compound  space group  method  modulus of elasticity in shear [GPa]
Ba4MgSc2S10  P321  ML-r²SCAN+rVV10  24.5
Ru7B10N2  Immm, no. 71  ML-DFT (r2SCAN)  167
Mg4Sc2Zn2GaCu4  R-3m, no. 166  ML-DFT (r2SCAN)  41.7
Cs2LiNbTe4  Fddd, no. 70  ML-r²SCAN+rVV10  5.1
HfTiMo4  F-43m, no. 216  ML-DFT (r2SCAN)  71
Ca4V2As4H  P4/mnc, no. 128  ML-r²SCAN+rVV10  39.6
Cd3O2Cl2  C2, no. 5  ML-r²SCAN+rVV10  16.6
Mg2ZnTe3  Imm2, no. 44  ML-r²SCAN+rVV10  15.9
RhSF  P4/nmm, no. 129  ML-DFT (r2SCAN)  45.3
BaAuIn2Si  I4mm  ML-DFT (r2SCAN)  32.7
Y3SiO6  Ia-3  ML-DFT (r2SCAN)  59
L21 Co2TaSi  -  ML-DFT (r2SCAN)  81